Estimated by a model fitted to DFT

Q: What does ML-estimated r2SCAN+rVV10 give for hexagonal BaAg5(0001) on top of cubic Ni3Ge(111)?
A: The work of separation is 2.37 J/m².

Q: What does ML-estimated r2SCAN+rVV10 give for P63/mmc Ru(0001) on Pmmm KAuO2(001) (remark: this method failed a lab check: work of separation)?
A: The work of separation is 0.46 J/m².

Task: estimate the ML-estimated r2SCAN+rVV10 result for tetragonal indium bismuthide (001) on top of NaCl-type indium monotelluride (100).
Answer: work of separation 0.4 J/m²

Task: estimate the ML-estimated r2SCAN+rVV10 result for tetragonal barium orthostannate (001) on top of C54 RuAl2(111).
Answer: work of separation 1.05 J/m²

Task: estimate the ML-estimated r2SCAN+rVV10 result for fcc copper(100) on top of MgCu2-type ZrW2(110).
Answer: work of separation 4.02 J/m²

Task: estimate the ML-estimated r2SCAN+rVV10 result for Fm-3m HgPo(100) on Fm-3m VN(100).
Answer: work of separation 1.1 J/m²

Q: What does ML-estimated r2SCAN+rVV10 give for C11b TaNi2(112) on top of tetragonal Ba2OTe(001) (remark: this method failed a lab check: work of separation)?
A: The work of separation is 1 J/m².

Q: What does ML-estimated r2SCAN+rVV10 give for tetragonal Ir3Si(101) on top of hexagonal Ta2GaC(0001)?
A: The work of separation is 6.49 J/m².